Learned estimates of DFT results (not simulated directly).

With ML-DFT-r2SCAN, we obtain for Li5TaO5 [C2/m] a mean sound speed of 4.5 km/s.